# ML estimates for real and hypothetical materials (not first-principles results)

[ML-r2SCAN+rVV10 with HSE06 band edges] tetragonal SnO2(100) covered by orthorhombic TlAgTe(101): band offset VBM(TlAgTe) − VBM(SnO2) = 3.19 eV
[ML-r2SCAN+rVV10 with HSE06 band edges] hexagonal WS2(0001) covered by trigonal Sm2O2S(0001) (remark: 4f levels left out): band offset VBM(Sm2O2S) − VBM(WS2) = -0.47 eV